Surrogate-model predictions for possibly hypothetical materials:

ML-r2SCAN+rVV10 predicts that C15H12ClFS2O4 (P1) has an energy offset of the second conduction band from the first of 0.2 eV.

ML-r²SCAN predicts that Li2O13Zr6 (C2/m) has an energy offset of the second conduction band from the first of 0.2 eV.

ML-r2SCAN+rVV10 predicts that Sc2Te6Tl3Y (C2/m) has an energy offset of the second conduction band from the first of 0.1 eV.

ML-r2SCAN+rVV10 predicts that CrCsTe (Cmcm) has an energy offset of the second conduction band from the first of 0.2 eV.

ML-r²SCAN predicts that CaAl4Ge2O10(OH)2 (Cc) has an energy offset of the second conduction band from the first of 1.3 eV.

ML-r²SCAN gives KNpO6Pb2 (P21/c) an energy offset of the second conduction band from the first of 0.0 eV.

ML-r²SCAN predicts that Ca2Ga2GeO7 (P-3) has an energy offset of the second conduction band from the first of 2.4 eV.

ML-r2SCAN+rVV10 predicts that Br6GaTl2Y (R-3) has an energy offset of the second conduction band from the first of 0.3 eV.

ML-r²SCAN predicts that Ba4HfO36Si12Sn3 (P312) has an energy offset of the second conduction band from the first of 1.0 eV.

ML-r2SCAN+rVV10 predicts that Br2Na5PS4 (Amm2) has an energy offset of the second conduction band from the first of 1.0 eV.

ML-r²SCAN gives Ca2MgO12Rb18 (C2) an energy offset of the second conduction band from the first of 1.4 eV.

ML-r2SCAN+rVV10 predicts that Bi2InTe9V (Cm) has an energy offset of the second conduction band from the first of 0.1 eV.

ML-r2SCAN+rVV10 predicts that AuBiO3 (P21/c) has an energy offset of the second conduction band from the first of 0.1 eV.

ML-r2SCAN+U gives CoO4V (Cmcm) an energy offset of the second conduction band from the first of 0.3 eV.

ML-r2SCAN+rVV10 gives B12ClH12K3 (R-3m) an energy offset of the second conduction band from the first of 0.7 eV.

ML-r2SCAN+rVV10 predicts that Cu3P4S12Tl5 (C2/c) has an energy offset of the second conduction band from the first of 0.0 eV.